Surrogate-model predictions

Formula, Theory, Remark, Work of separation [J/m²]
rhombohedral RbLaSe₂(101̄4) on B3 AlSb(110), estimated r²SCAN+rVV10, -, 0.49
cubic MgPd(110) on orthorhombic Pt₂Ge₃(100), estimated r²SCAN+rVV10, -, 2.34
P63/mmc NiSb(10-11) on P63/mmc Ru(10-10), estimated r²SCAN+rVV10, -, 3.32
I4/mcm Cr5B3(001) on Pm-3m SrTiO3(100), estimated r²SCAN+rVV10, this method failed a lab check: work of separation, 4.04
orthorhombic RuP₂(001) on rhombohedral La₂GeI₂(0001), estimated r²SCAN+rVV10, -, 0.46
cubic CoAl(110) on monoclinic MoTe₂(001), estimated r²SCAN+rVV10, -, 1.12
Pd(111) bonded to zinc blende-structured BN(110), estimated r²SCAN+rVV10, this method failed its lab check, 1.79
trigonal CaCd₂As₂(0001) on hexagonal MoSe₂(0001), estimated r²SCAN+rVV10, -, 0.43
CrSi2-type NbGe₂(101̄0) on cubic BaSnO₃(110), estimated r²SCAN+rVV10, this method failed a lab check: work of separation, 2.24
monoclinic Pt₃Si(111̄) on cubic NaCl(110), estimated r²SCAN+rVV10, this method failed a lab check: work of separation, 0.65
orthorhombic SrZnO₂(001) on α-CaF₂(111), estimated r²SCAN+rVV10, -, 1.36
monoclinic Ta₂O₅(100) on hexagonal BeO(0001)A, estimated r²SCAN+rVV10, -, 1.71
cubic ZrIr₃(111) on tetragonal FePt(001), estimated r²SCAN+rVV10, -, 4.85
orthorhombic MoO₃(100) on orthorhombic ZnGeN₂(010), estimated r²SCAN+rVV10, -, 0.86
tetragonal ZnGa₂Te₄(001) on rhombohedral NaRhO₂(101̄4), estimated r²SCAN+rVV10, -, 1.17
Ir(001) bonded to TiAl-terminated Ti₃AlN(111), estimated r²SCAN+rVV10, "this method has passed no lab check, and failed one on pairs that react", 6.53
orthorhombic CuSe₂(101) on monoclinic TaAs₂(101̄), estimated r²SCAN+rVV10, -, 0.77
CoAl(110) bonded to tetragonal zirconia-structured ZrO₂(001), estimated r²SCAN+rVV10, this method failed a lab check: a work of adhesion's change between two substrates, 1.35
hexagonal Sc₅Ge₃(0001) on cubic MgPd(111), estimated r²SCAN+rVV10, -, 3.43
hexagonal MoS₂(0001) on cubic CdF₂(110), estimated r²SCAN+rVV10, -, 0.32
hexagonal LaZn₅(112̄1) on CsCl-type TiRe(100), estimated r²SCAN+rVV10, -, 3.81
Fd-3m LiGa(110) on Pmna PdP2O6(010), estimated r²SCAN+rVV10, this method failed a lab check: work of separation, 1.43
cubic ZrRh₃(100) on cubic CoSi(100), estimated r²SCAN+rVV10, -, 4.28
hexagonal Nb₂GaC(0001) on tetragonal ZnCN₂(110), estimated r²SCAN+rVV10, this method failed a lab check: work of separation, 1.88